Q: What does ML-RPBE give for the CuTbGe(010) surface (Cmcm)?
A: The energy of adsorption of CO (GGA-RPBE) is -0.96 eV.

Task: estimate the ML-r²SCAN result for the Ir<sub>2</sub>Co<sub>7</sub>Fe(102) surface (P2<sub>1</sub>).
Answer: E<sub>ad</sub> of F using r²SCAN -0.86 eV